Estimated by a model fitted to DFT

Within surrogate HSE06, Al on W's site next to interstitial F in 2H-WSe2 (remark: shallow levels aren't counted) is found to have a position of the -3/-4 level above the VBM of 1.43 eV.